# A fitted model's guesses for real and hypothetical materials (not simulated directly)

Calculations on Ti6Al6Ga2Cu3SnPt6 in P-4m2 with ML-r2SCAN meta-GGA yield a bulk modulus of 162 GPa.

With ML-r2SCAN with HSE06 band edges, we obtain for an I-on-O substitution in TeO2 (tellurium dioxide) in #43 (in the growth that favours it most) (remark: further charges may be stable) a formation energy with Fermi level in mid gap of 2.53 eV.

With ML-r2SCAN+rVV10, we obtain for PtSe2 monolayer supported on RhTe2 a unrelaxed work of separation of 0.38 J/m².

With ML-r2SCAN with HSE06 band edges, we obtain for an interstitial H atom in Ca2TaN3 in #12 (in the growth that favours it most) (remark: further charges may be stable) a formation energy with Fermi level in mid gap of 0.54 eV.

With ML-r2SCAN meta-GGA, we obtain for a-Si0.71Ga0.29O1.237N0.412 (remark: a learned potential made the glass) a static dielectric constant of 6.61.

Calculations on an Au-on-Sc substitution in Sc2Mo3O12 (scandium molybdate) in #60 with ML-r2SCAN with HSE06 band edges (remark: further charges may be stable) yield a transition level above valence band (0/-1) of 2.98 eV.

Calculations on MgZnO (18.75% Mg)/InAlN (25% In), coherently strained to (0001)-oriented GaN with ML-HSE06 with spin–orbit coupling (remark: this method failed a lab check) yield a hole barrier from the first layer into the second of 0.14 eV.

With ML-r2SCAN+U, we obtain for V4CrIn2Cu2HO13 in R-3 (at 300 K) an isotopically pure lattice thermal conductivity of 3.3 W/(m K).

Calculations on KBaRaNaO5 in P-1 with ML-r2SCAN+U+rVV10 yield a formation energy of -1.90 eV/atom.

Calculations on B (boron) in #161 with ML-r2SCAN, quasi-harmonic to first order yield a mean linear thermal expansion at 300 K by r2SCAN of 3.3 10⁻⁶/K.

Calculations on a film of tetragonal NbPd3(112) on monoclinic PbTi3O7(001) with ML-r2SCAN+rVV10 with HSE06 band edges (remark: this method failed a lab check) yield an electron barrier of 0.76 eV.

Calculations on a-Sb16Ga31Se12Te41 with ML-r2SCAN meta-GGA (remark: a learned potential made the glass) yield a static dielectric constant of 20.3.

With ML-r2SCAN+U, we obtain for FeSnMnO6 in P42nm a plasma frequency of 0.79 eV.

With ML-r2SCAN+rVV10, we obtain for C14H12Br2S2 in #2 a mean electron effective mass of 3.2 m_e.

Calculations on Ac2Se3(01-12) surface in #167 with ML-r2SCAN meta-GGA yield an ionization energy of 4.98 eV.

Calculations on Ba2Mg2Ge3 in #63 with ML-r2SCAN meta-GGA yield a formation energy of -0.58 eV/atom.

Calculations on amorphous Si75Al15B10 oxynitride with 46% N with ML-r2SCAN meta-GGA (remark: a learned potential made the glass) yield a static dielectric constant of 6.30.

With ML-r2SCAN+rVV10, we obtain for monoclinic Cu2SnS3(010) with a tetragonal GeO2(100) overlayer (remark: this method failed a lab check) a work of separation of 0.53 J/m².

With ML-r2SCAN meta-GGA, we obtain for Zn12Ca in #139 a formation energy of -0.12 eV/atom.

Calculations on Bi in Ag at 700 K with ML-r2SCAN meta-GGA yield a free energy of segregation to grain boundaries of -0.32 eV.

Calculations on a-Al21In36S43 with ML-r2SCAN with HSE06's shift (remark: a learned potential made the glass; this method failed a lab check) yield a predicted Tauc gap of 1.33 eV.

With ML-r2SCAN+rVV10, we obtain for SrBaHgP2 in #36 a mean electron effective mass of 0.186 m_e.

Calculations on Tm6Cu16Al7 in #225 with ML-r2SCAN, quasi-harmonic to first order yield a mean linear thermal expansion at 300 K by r2SCAN of 13.0 10⁻⁶/K.

Calculations on BaSc2TiO6 in #146 with ML-r2SCAN meta-GGA yield a predicted band gap of 3.59 eV.